formula  space group  method  remark  highest-frequency Γ mode without LO–TO splitting [cm^-1]
PuHf3O8  No. 10  ML-r²SCANh  without LO-TO splitting  743
YLaO3  No. 221  ML-r²SCAN+U  without LO-TO splitting  497
Ga2BaAs2  No. 14  ML-DFT-r2SCAN  without LO-TO splitting  259
Y3CaRb3Te7  No. 160  ML-r²SCAN+rVV10  without LO-TO splitting  203
NdB3O6  No. 131  ML-DFT-r2SCAN  without LO-TO splitting  1425
RhCoHf2Sb2  No. 6  ML-DFT-r2SCAN  without LO-TO splitting  237
Cu4GdSb3Te8  No. 54  ML-r²SCAN+rVV10  without LO-TO splitting  185
Be3Ac4O9  No. 4  ML-r²SCANh  without LO-TO splitting  934
AuNiAgO4  No. 74  ML-r²SCAN+U  without LO-TO splitting  593
Rb3SmP2S8  P21  ML-r²SCAN+rVV10  without LO-TO splitting  613
SnF2  No. 19  ML-r²SCAN+rVV10  without LO-TO splitting  472
HfZn2O4  No. 74  ML-DFT-r2SCAN  without LO-TO splitting  691